Learned estimates of DFT results for real and hypothetical materials (not calculations)

Compound; Space group; Method; Remark; Result
In0.0625Al0.9375Sb/In0.8125Ga0.1875As0.875Sb0.125 on In0.25Al0.75Sb(001); -; ML-HSE06 with spin–orbit coupling; this method failed a lab check; conduction band discontinuity ΔEc (positive if higher in In0.8125Ga0.1875As0.875Sb0.125) -1.5 eV
Zn4PtY (130); Cmcm, #63; ML-r2SCAN; -; E_surf 1.2 J/m^2